A fitted model's guesses for real and hypothetical materials

* Al in W at 500 K: ML-r2SCAN grain boundary segregation free energy -0.6 eV